Machine-learning estimates, not calculations

ML-predicted r2SCAN+rVV10 gives Ta (110) [Im-3m] deposited on NiFe2O4 (100) [Imma] [spinel (110)] (remark: this method failed a lab check: work of separation) a work of separation of 3.3 J/m². ML-predicted r2SCAN+rVV10 gives Li (111) [Im-3m] deposited on SrCl2 (111) [Fm-3m] (remark: this method failed a lab check: work of separation) a work of separation of 0.4 J/m². ML-predicted r2SCAN+rVV10 predicts that Pd7Se4 (010) [P21212] deposited on CrO2 (110) [P42/mnm] has a work of separation of 1.2 J/m². ML-predicted r2SCAN+rVV10 predicts that CoB (110) [Pnma] deposited on AlB2 (10-12) [P6/mmm] has a work of separation of 4.1 J/m². ML-predicted r2SCAN+rVV10 gives P-6m2 LiPd(0001) on R-3m CdCl2(0001) (remark: this method failed a lab check: work of separation) a work of separation of 1.3 J/m². ML-predicted r2SCAN+rVV10 predicts that Cmcm InPO4(011) on I41/a SrWO4(001) has a work of separation of 1.2 J/m². ML-predicted r2SCAN+rVV10 predicts that FeAl6 (001) [Cmcm] deposited on Fe3Al2Si4 (010) [Cmcm] has a work of separation of 2.9 J/m². ML-predicted r2SCAN+rVV10 predicts that TaB (010) [Cmcm] deposited on CrO2 (101) [P42/mnm] has a work of separation of 4.3 J/m².